Estimates for ideal, clean interfaces

formula & functional & remark & work of separation [J/m²] \\
\hline
Nb$_{4}$O$_{5}$ (201) (P4$_{2}$/nmc) grown on Bi (0001) (R$\bar{3}$m) & ML-estimated r²SCAN+rVV10 & - & 0.7 \\
LiNbO$_{2}$ (0001) (P6$_{3}$/mmc) grown on Ca$_{4}$As$_{2}$O (001) (I4/mmm) & ML-estimated r²SCAN+rVV10 & - & 1 \\
ScPdSb (110) (F$\bar{4}$3m) grown on Mg$_{2}$Ge (110) (Fm$\bar{3}$m) & ML-estimated r²SCAN+rVV10 & - & 2 \\
Pt$_{2}$Si (100) (I4/mmm) grown on Rh (100) (Fm$\bar{3}$m) & ML-estimated r²SCAN+rVV10 & - & 3.9 \\
PtTe (0001) (R$\bar{3}$m) grown on Ti$_{2}$Se (010) (Pnnm) & ML-estimated r²SCAN+rVV10 & - & 1.6 \\
TmTl (111) (Pm$\bar{3}$m) grown on BiOF (001) (P4/nmm) & ML-estimated r²SCAN+rVV10 & this method failed a lab check: work of separation & 1.9 \\
Si$_{3}$N$_{4}$ (0001) (β-silicon nitride type) with a NiAl (110) overlayer & ML-estimated r²SCAN+rVV10 & this method failed its lab check & 2.1 \\
CuAl2-structured Ni$_{2}$B (101) with a Mg (0001) overlayer & ML-estimated r²SCAN+rVV10 & this method has passed no lab check, and failed one on pairs that react & 3 \\
Ni$_{3}$P (110) (I$\bar{4}$) grown on RbNdSe$_{2}$ (10$\bar{1}$4) (R$\bar{3}$m) & ML-estimated r²SCAN+rVV10 & this method failed a lab check: work of separation & 0.9 \\
Ti-ended 211 MAX-structured Ti$_{2}$AlC (0001) with a NiAl (110) overlayer & ML-estimated r²SCAN+rVV10 & this method has passed no lab check, and failed one on pairs that react & 4.2 \\
In (110) (I4/mmm) grown on BaHI (001) (P4/nmm) & ML-estimated r²SCAN+rVV10 & this method failed a lab check: work of separation & 0.3 \\
P41212 TeO2(101) on P42/ncm AuBr(001) & ML-estimated r²SCAN+rVV10 & - & 0.2 \\
Ru (10$\bar{1}$1) (P6$_{3}$/mmc) grown on ScAlCO (10$\bar{1}$1) (R$\bar{3}$m) & ML-estimated r²SCAN+rVV10 & this method failed a lab check: work of separation & 2.8 \\
LaRhO$_{3}$ (110) (Pnma) grown on GaSe (0001) (P$\bar{6}$m2) & ML-estimated r²SCAN+rVV10 & - & 0.5 \\
WC (10$\bar{1}$0) (P$\bar{6}$m2) grown on CoAl$_{2}$O$_{4}$ (100) (Fd$\bar{3}$m) & ML-estimated r²SCAN+rVV10 & this method failed a lab check: work of separation & 1.7 \\
Cmcm ScGe2(021) on F-43m BeTe(110) & ML-estimated r²SCAN+rVV10 & this method failed a lab check: work of separation & 1.1 \\
Bi$_{4}$Te$_{3}$ (10$\bar{1}$4) (R$\bar{3}$m) grown on Na$_{2}$S (111) (Fm$\bar{3}$m) & ML-estimated r²SCAN+rVV10 & - & 0.3 \\
Pm-3m RuAl(111) on P63/mmc Ti3Al(0001) & ML-estimated r²SCAN+rVV10 & - & 5.2 \\
ZrTe (10$\bar{1}$0) (P$\bar{6}$m2) grown on Mg (0001) (P6$_{3}$/mmc) & ML-estimated r²SCAN+rVV10 & - & 0.6 \\
LaMg$_{3}$ (110) (Fm$\bar{3}$m) grown on NdRhO$_{3}$ (100) (Pnma) & ML-estimated r²SCAN+rVV10 & this method failed a lab check: work of separation & 3.8 \\
BaHI (001) (P4/nmm) grown on CuAlSe$_{2}$ (110) (I$\bar{4}$2d) & ML-estimated r²SCAN+rVV10 & - & 0.2 \\
Ti$_{3}$AlN (111) (Pm$\bar{3}$m) grown on Pt (110) (Fm$\bar{3}$m) & ML-estimated r²SCAN+rVV10 & - & 5.8 \\
Fe$_{3}$Al (110) (Fm$\bar{3}$m) grown on Hf$_{5}$Al$_{3}$N (10$\bar{1}$0) (P6$_{3}$/mcm) & ML-estimated r²SCAN+rVV10 & - & 3.5 \\
TiNiSn (110) (F$\bar{4}$3m) grown on LaOF (001) (P4/nmm) & ML-estimated r²SCAN+rVV10 & - & 1.5 \\
SrNb$_{4}$O$_{6}$ (001) (P4/mmm) grown on YCuO$_{2}$ (11$\bar{2}$0) (P6$_{3}$/mmc) & ML-estimated r²SCAN+rVV10 & this method failed a lab check: work of separation & 1.6 \\
Ni$_{3}$Sn$_{4}$ (001) (C2/m) grown on PtTe$_{2}$ (0001) (P$\bar{3}$m1) & ML-estimated r²SCAN+rVV10 & - & 1 \\
Fm-3m TiN(100) on P6/mmm YCu5(10-10) & ML-estimated r²SCAN+rVV10 & - & 1.5 \\
VB$_{2}$ (10$\bar{1}$1) (P6/mmm) grown on Ag$_{2}$F (10$\bar{1}$0) (P$\bar{3}$m1) & ML-estimated r²SCAN+rVV10 & - & 1.8 \\
Pm-3n Mo3Si(111) on Pm-3m YZn(111) & ML-estimated r²SCAN+rVV10 & - & 3.2 \\
Ni$_{2}$Ge (001) (Pnma) grown on InAs (110) (F$\bar{4}$3m) & ML-estimated r²SCAN+rVV10 & this method failed a lab check: work of separation & 2.1 \\
ScPd$_{3}$ (111) (Pm$\bar{3}$m) grown on SrPd$_{5}$ (0001) (P6/mmm) & ML-estimated r²SCAN+rVV10 & - & 3.6 \\
Ti$_{2}$GaC (10$\bar{1}$0) (P6$_{3}$/mmc) grown on ScAuSn (110) (F$\bar{4}$3m) & ML-estimated r²SCAN+rVV10 & this method failed a lab check: work of separation & 1.8 \\